- monoclinic RbCuU<sub>2</sub>V<sub>2</sub>O<sub>12</sub> in #14: ML-r2SCAN m<sub>h</sub>* 12 m0
- tetragonal CsLiZnSe<sub>2</sub> in #119: ML-r2SCAN m<sub>h</sub>* 1.2 m0
- monoclinic Zr<sub>2</sub>OSe<sub>3</sub> in #12: ML-r2SCAN m<sub>h</sub>* 0.7 m0
- monoclinic PdPaBr<sub>6</sub> in #12: ML-r2SCAN+rVV10 m<sub>h</sub>* 4 m0
- triclinic RbYAs<sub>2</sub>S<sub>6</sub> in #2: ML-r2SCAN m<sub>h</sub>* 1.9 m0
- CrMnF4 in P21/c: ML-r2SCAN+U m<sub>h</sub>* 12 m0
- BaSnS5 in P21/c: ML-r2SCAN+rVV10 m<sub>h</sub>* 2.1 m0
- YSiF7 in P21: ML-r2SCAN m<sub>h</sub>* 16 m0